# Machine-learning estimates for possibly hypothetical materials (not calculations)

We ran ML-r2SCAN+rVV10 with HSE06 band edges on a potassium interstitial in AuK2Sb [Cmcm] (remark: further charges may be stable) and found that its transition level ε(0/+1) measured from the VBM is 1.42 eV.
When Mg3SiO [Imma] is calculated with ML-HSE, the predicted electronic band gap is 0.60 eV.
We ran ML-r²SCAN on the MgIr2/CdSe (0001) metal-semiconductor junction and found that its interfacial energy is 0.40 J/m².
We ran ML-r²SCAN on the PdBi2/6H-SiC (0001) metal-semiconductor junction and found that its interfacial energy is 1.42 J/m².
When the Mo (110)/LaGaO3 (120) (orthorhombic perovskite structure) interface is calculated with ML-r2SCAN+rVV10 (remark: this method failed a lab check), the work of separation W_sep is 2.10 J/m².
We ran ML-r2SCAN+rVV10 on LaInBr4 [R-3m] and found that its effective hole mass is 1.44 m_0.
When a hydrogen interstitial defect in Tl7PaGe8Se7S3 [P3] (in the growth regime where the defect forms most readily) is calculated with ML-r2SCAN+rVV10 with HSE06 band edges (remark: further charges may be stable), the defect formation energy with E_F halfway between the VBM and CBM is 1.06 eV.
When InAu2BaSi [P4/nmm] is calculated with ML-r²SCAN, the incompressibility is 73 GPa.